Surrogate-model predictions

* film of HfH2 (101) on ScPd3 (100): ML-r²SCAN+rVV10 work of separation 3.19 J/m²
* film of CuAu (001) on Lu (10-10): ML-r²SCAN+rVV10 work of separation 3.89 J/m²
* film of PtSe2 (0001) on Ga (001): ML-r²SCAN+rVV10 work of separation 0.6 J/m²
* film of WC (10-11) on BaF2 (111): ML-r²SCAN+rVV10 (remark: this method failed a lab check: work of separation) work of separation 1.07 J/m²
* film of Ru (0001) on BaNiF6 (11-20): ML-r²SCAN+rVV10 (remark: this method failed a lab check: work of separation) work of separation 2.13 J/m²
* film of Fe3Al2Si4 (010) on CuAl2 (211): ML-r²SCAN+rVV10 work of separation 2.85 J/m²
* film of YScO3 (110) on trigonal GeO2 (10-10): ML-r²SCAN+rVV10 work of separation 2.32 J/m²
* Cmcm CaAg(010) on Pm-3m TbMg(110): ML-r²SCAN+rVV10 work of separation 1.1 J/m²
* Ce(111) on MoO3(100) (molybdite structure): ML-r²SCAN+rVV10 (remark: this method failed a lab check: a work of adhesion's change between two substrates) work of separation 4.77 J/m²
* Cmcm Ta3N5(001) on R-3 CaPtF6(01-12): ML-r²SCAN+rVV10 work of separation 1.18 J/m²
* film of Mo5Ge3 (101) on Ge2ON2 (100): ML-r²SCAN+rVV10 (remark: this method failed a lab check: work of separation) work of separation 3.04 J/m²
* Pm-3m NiAl(110) on Fd-3m LiZn(110): ML-r²SCAN+rVV10 work of separation 2.38 J/m²